Predictions of a model fitted to DFT for possibly hypothetical materials (not calculations):

According to ML-DFT (r2SCAN), monoclinic Ca2OCl2 (#15) has a predicted band-gap energy of 4.97 eV.
According to ML-hybrid DFT (HSE06), monoclinic Sr3Nb2Te2H2S4O5 (#4) has an optical dielectric constant of 5.13.
According to ML-r2SCAN+U+rVV10, monoclinic Ba2SnBr8 (#12) has an electron band mass of 0.61 m0.
According to ML-r2SCAN+rVV10 with HSE06 band edges, TiN (100)/PbI2 monolayer (remark: this method failed a lab check) has an n-type barrier height of -0.59 eV.
According to ML-hybrid DFT (HSE06), glassy Si0.45Ta0.3Al0.25O1.19N0.56 (remark: a learned potential made the glass) has a predicted energy gap including band tails of 3.53 eV.
According to ML-DFT (r2SCAN), the (010) surface of monoclinic Na2Sr3CeO6 (#12) (from the bulk band edges) has a valence band maximum below the vacuum level of 4.00 eV.
According to ML-r2SCAN+rVV10, orthorhombic Gd8O8BrCl3F4 (#18) has a bulk modulus B of 75 GPa.
According to ML-DFT (r2SCAN), the (311) surface of Rb2SnH6 (Fm-3m) has a valence band maximum below the vacuum level of 4.49 eV.
At the ML-DFT (r2SCAN) level, NaLa(CN2)2 (P21/m) shows an ε_elec from r2SCAN of 3.72.
According to ML-DFT (r2SCAN), orthorhombic BaZn6Cu6 (#71) has a predicted band-gap energy of 0.00 eV.
At the ML-r2SCAN+rVV10 level, monolayer BiOI on Pt(111) shows an unrelaxed work of adhesion of 0.61 J m-2.
According to ML-r2SCAN with hybrid band edges, the SiGe3/Tb2Mg2O5 interface (remark: a learned potential made the glass; this method failed a lab check; 4f levels left out) has a CBO (barrier for electrons) of 2.20 eV.
According to ML-HSEsol, Mg31SnTe24S8 (Cm) has a predicted band-gap energy of 1.99 eV.
According to ML-r2SCANh, tetragonal Ag2ZnSiS4 (#82) has a low-frequency dielectric constant of 8.1.
According to ML-r2SCAN+U, tetragonal K3NaFe20O32 (#122) (remark: without LO-TO splitting) has a highest phonon wavenumber at q = 0 (without LO–TO splitting) of 766 1/cm.
At the ML-HSE06 + SOC level, AlAs0.75Sb0.25/Al0.6875Ga0.3125As on GaAs(110) (remark: this method failed a lab check) shows a valence band lineup (AlAs0.75Sb0.25 measured from Al0.6875Ga0.3125As) of 0.34 eV.
According to ML-DFT (r2SCAN), monoclinic Sr2Sm2Ge3TeO10 (#4) has a mh* of 2.74 m0.
According to ML-HSE06 + SOC, the GaSb/CdS1−xSex (x = 0.5) heterojunction, pseudomorphic on GaSb(001) (remark: this method failed a lab check) has a valence band lineup (GaSb measured from CdS0.5Se0.5) of 1.58 eV.
According to ML-HSE06 + SOC, the Ge/Si1−xGex (x = 0.625) heterojunction, pseudomorphic on Si0.8125Ge0.1875(110) (remark: this method failed a lab check) has a conduction band lineup (Si0.375Ge0.625 measured from Ge) of -0.04 eV.
At the ML-DFT (r2SCAN) level, Ca2RhAgN (P4/mmm) shows a plasma energy of 4.83 eV.
At the ML-DFT (r2SCAN) level, Ca2Cu3Zn5 (P321) shows a plasma energy of 4.74 eV.
According to ML-GW (G0W0@r2SCAN), rhombohedral MgSe (magnesium selenide) (#160) has a predicted band-gap energy of 4.61 eV.
According to ML-DFT (r2SCAN), orthorhombic HfTi5Cu7Au4 (#71) has a ΔEf of -0.23 eV per atom.
At the ML-r2SCAN+rVV10 level, Mo (110)/O-terminated PtCoO2 (0001) (remark: this method failed a lab check) shows an interfacial cleavage energy of 4.52 J m-2.